Surrogate-model predictions (not simulated directly).

crystal; space group; functional; remark; result
GeTeSe glass (atomic ratio Ge:Te:Se = 31:28:41); -; ML-HSE06; a learned potential made the glass; predicted gap without tail states 1.7 eV
Ge–Mg–O glass (21.6 at.% Ge, 17.6 at.% Mg and 60.8 at.% O); -; ML-r2SCAN+rVV10; a learned potential made the glass; Young's modulus 93 GPa
B–Y–O–N glass (30.4 at.% B, 13 at.% Y, 39.6 at.% O and 17 at.% N); -; ML-r2SCAN+rVV10; a learned potential made the glass; density 3.4 g/cm³
trigonal Ti2Mo6Al; P-3m1; ML-r²SCAN; -; predicted band gap 0.0 eV
Ba2Pd3RuW; Cmcm; ML-r²SCAN; -; shear modulus 24 GPa
Mo4C; P21/c; ML-PBEsol; -; resistivity at 300 K 43 μΩ cm
monoclinic AgZrO(AsO4); C2/c; ML-r²SCAN; -; hole mass 8 m_e
triclinic Mo2Sb2O11; P-1; ML-r²SCAN; -; mean electron effective mass 0.9 electron masses
hexagonal La2SiNi6Ge6Ir6Pt; P-6m2; ML-r²SCAN; -; bulk modulus 197 GPa
Ca2SiTe4; P21/c; ML-r²SCAN; -; electronic permittivity by r2SCAN 7.2
Tb2Tl8Te6O21; R3; ML-r2SCAN, without spin-orbit coupling, over all directions; -; mean electron effective mass 1.2 electron masses
Ge solute in Cu at 450 K; -; ML-r²SCAN; -; free energy of segregation to grain boundaries -0.4 eV